Estimated by a model fitted to DFT

1. wurtzite AlN in P63mc, substitutional Nb impurity at the Al site adjacent to Ni in an interstitial position (Nb_Al–Ni_i): ML-estimated HSE06 E_bind (n-type limit, EF = Ec, isolated defects minus complex) 1.12 eV
2. anatase TiO2, substitutional Mg impurity at the Ti site adjacent to Li in an interstitial position (Mg_Ti–Li_i): estimated HSE06 E_bind ((Mg_Ti–Li_i)^{-1} from Mg_Ti^{-2} + Li_i^{+1}, isolated defects minus complex) 0.35 eV